Surrogate-model predictions for real and hypothetical materials.

ML-hybrid DFT (HSE06) run on SrV2O6 [Pbcn] finished: estimated least direct gap = 3.93 eV
ML-hybrid DFT (HSE06) run on BeIn₃Mg₃N₇Si [P-1] finished: estimated least direct gap = 2.37 eV
ML-DFT (r2SCAN) run on Bi₄MgO₈ [P1] finished: estimated least direct gap = 1.44 eV
ML-hybrid DFT (HSE06) run on Cl₆KRb₂Rh [P-3m1] finished: estimated least direct gap = 3.58 eV
ML-DFT (r2SCAN) run on CaAl2Hf2O8 [P-3] finished: estimated least direct gap = 5.51 eV
ML-hybrid DFT (HSE06) run on Cl₂Zr [P6₃/mmc] finished: estimated least direct gap = 2.10 eV
ML-hybrid DFT (HSE06) run on AgGaSe2 [P-4m2] finished: estimated least direct gap = 0.89 eV
ML-hybrid DFT (HSE06) run on O₄Y₂ [Amm2] finished: estimated least direct gap = 5.42 eV